Estimated by a model fitted to DFT

ML-r2SCAN+rVV10 run on P-421c Pd4Se(001) on I4/mmm Ba4Sb2O(001) (remark: this method failed a lab check: work of separation) finished: separation work = 2.12 J m-2
ML-r2SCAN+rVV10 run on film of Pm3̄m NbIr₃(100) on R3̄m CdCN₂(112̄0) (remark: this method failed a lab check: work of separation) finished: separation work = 2.14 J m-2
ML-r2SCAN+rVV10 run on film of P3̄m1 SrMg₂N₂(0001) on Fm3̄m Li₃Sb(111) finished: separation work = 0.79 J m-2
ML-r2SCAN+rVV10 run on film of Pm3̄m ErMg(110) on Pnma LaGaO₃(001) (remark: this method failed a lab check: work of separation) finished: separation work = 2.72 J m-2
ML-r2SCAN+rVV10 run on Pmmn TaNi3(100) on I4/mmm In(110) finished: separation work = 2.57 J m-2
ML-r2SCAN+rVV10 run on film of Fm3̄m K₂SnCl₆(111) on P2₁/m V₂O₅(001) finished: separation work = 0.18 J m-2
ML-r2SCAN+rVV10 run on film of P6̄m2 WC(101̄1) on Cmcm LaRh(001) finished: separation work = 3.1 J m-2
ML-r2SCAN+rVV10 run on P42/mnm IrO2(110) on Pm-3m PdCu3(100) finished: separation work = 2.54 J m-2
ML-r2SCAN+rVV10 run on film of F4̄3m NiMnSb(100) on P2₁3 PtAl(110) finished: separation work = 3.22 J m-2
ML-r2SCAN+rVV10 run on film of P6̄m2 NbN(101̄0) on P3̄m1 Ba₃MgNb₂O₉(011̄1) (remark: this method failed a lab check: work of separation) finished: separation work = 1.76 J m-2
ML-r2SCAN+rVV10 run on Cmcm ScSi(111) on I4/mmm Bi2O2Se(112) (remark: this method failed a lab check: work of separation) finished: separation work = 1.35 J m-2
ML-r2SCAN+rVV10 run on film of P3̄m1 CaMg₂Bi₂(0001) on F4̄3m CuI(110) finished: separation work = 0.48 J m-2
ML-r2SCAN+rVV10 run on film of P4/nmm BiOF(001) on P3̄m1 AgScSe₂(101̄4) finished: separation work = 0.63 J m-2
ML-r2SCAN+rVV10 run on film of Pm3̄m HoHg(110) on R3c Ag₃AsSe₃(112̄0) (remark: this method failed a lab check: work of separation) finished: separation work = 2 J m-2
ML-r2SCAN+rVV10 run on film of R3̄c Ti₂O₃(0001) on Fm3̄m ThN(100) finished: separation work = 2.66 J m-2
ML-r2SCAN+rVV10 run on film of P3̄m1 ZrTe₂(0001) on P2₁/m TaSe₃(102̄) finished: separation work = 0.19 J m-2
ML-r2SCAN+rVV10 run on film of I4/mmm Gd₂BiO₂(101) on Fm3̄m Xe(111) (remark: this method failed a lab check: work of separation) finished: separation work = 0.2 J m-2
ML-r2SCAN+rVV10 run on film of I4/mcm Ta₂Si(112) on Pm3̄m PrB₆(111) finished: separation work = 3.27 J m-2
ML-r2SCAN+rVV10 run on CoSi(110) with an Ag(111) overlayer (remark: this method has passed no lab check, and failed one on pairs that react) finished: ideal work of separation (W_sep) = 2.07 J m-2
ML-r2SCAN+rVV10 run on Fd-3m YIr2(110) on Fm-3m LaMg3(110) finished: separation work = 3.47 J m-2
ML-r2SCAN+rVV10 run on La-terminated La₂SiO₅(010) with a Zr(0001) overlayer (remark: this method failed a lab check: a work of adhesion's change between two substrates) finished: ideal work of separation (W_sep) = 1.89 J m-2
ML-r2SCAN+rVV10 run on film of Fm3̄m NdSb(100) on I4/mmm ZrAl₃(001) finished: separation work = 1.43 J m-2
ML-r2SCAN+rVV10 run on film of P2₁2₁2 Pd₇Se₄(100) on P3̄1m BaSb₂O₆(101̄2) (remark: this method failed a lab check: work of separation) finished: separation work = 1 J m-2
ML-r2SCAN+rVV10 run on film of P6₃/mmc Tc(0001) on C2/c Cu₆Sn₅(001) finished: separation work = 3.07 J m-2